Estimates, from a fitted model

For each compound: ML-estimated highest optical mode frequency [cm⁻¹]; ML-estimated heat of formation [eV/atom]
Ca7Ge2O3 401, -1.92
SrH2O2 3942, -2.01
V3OF2 475, -2.20
PrCu3(TaS3)4 412, -1.10
Fe1.9Ni1.1P2O8 1160, -2.10
BaTbSe3 220, -2.08
Cs2LiMn0.94Mg0.06C6N6 2113, -0.23
PtS1.98Se0.02 345, -0.37
HfTeSe4 259, -0.76
Al2Cs2F26Rb6Si3 774, -3.48
BrScO2 727, -2.55
La2Li0.46Cu0.54O4 667, -3.09
PrYb0.61Fe0.39S3 354, -1.97
La6Mg3Sc2Ti4O23 747, -3.60
Ti0.27Nb0.73S2 408, -1.26
Ga2Nb 285, -0.32
PrGa6Tl3O15 732, -1.94
TlBi(InSe3)2 220, -0.45
CrHfTe3 234, -0.70
NaAlS2 479, -1.47
Ga1.97Sm0.03O3 771, -2.29
Ca0.9Ba0.1ZnF4 491, -3.43
TmScO3 667, -3.94
NaTiSn2O6 787, -2.32